Estimates from a network trained on simulations

[ML-r²SCAN+rVV10] K₂AgNbSe₄ (Pnma, #62), (013) surface plane: E − E_VBM of occupied surface states = 0.242 eV
[ML-DFT (r2SCAN)] Ba₂Ag₂NiO₂S₂ (I4/mmm, #139), (103) surface plane: E − E_VBM of occupied surface states = 0.240 eV